Estimates, from a fitted model

Each compound, then its ML-estimated heat conductivity [W/(m K)]
Ba$_4$Zr$_{2.99}$Ge$_{0.01}$S$_{10}$ 0.92
NiMn(CO3)2 4.81
BiNaTe$_3$Se$_{11}$ 0.466
NiRb$_2$O$_4$ 1.61
rhombohedral Ca$_{1.004}$Mg$_{0.3928}$Zn$_{0.5892}$Fe$_{0.011}$Mn$_{0.003}$C$_2$O$_6$ [R-3] 3.52
BiNiMg$_3$BrO$_5$ 2.08
Zr0.98Hf0.02Br2.87 1.26
AlLiS$_2$ 10.4